Crystal, Space group, Method, Conduction spin splitting coefficient α [eV Å]
ZrIrAlSn, "F-43m, #216", ML-r2SCAN + spin-orbit coupling, 0.145
Bi2Te3 (dibismuth tritelluride), "R-3c, #167", ML-r2SCAN + spin-orbit coupling, 0.000